Every entry in this file is a machine-learned estimate of what the listed functional would return, not a calculated or measured result. Some random noise has been added.

For the association energy (energy released on pairing) for neutral pair from neutral constituents of a defect pair of substitutional N and the vanadium interstitial in Si-I, estimated HSE06 hybrid DFT yields 2.44 eV.
In the estimated HSE06 hybrid DFT description of the vacancy-centred GaBeV cluster in Si, the total association energy (energy released when the vacancy and all dopants come together, all species neutral) is 3.00 eV.
The E_bind for neutral defects (positive = bound) obtained with estimated HSE06 hybrid DFT for the beryllium–strontium complex (Be(Ge)–Sr(Ge)) in Ge is 1.4 eV.
In estimated HSE06 hybrid DFT, the binding energy (positive if they attract) (between neutral defects) associated with a pair made of substitutional copper and substitutional platinum (Cu_Si–Pt_Si) in Si is 0.75 eV.
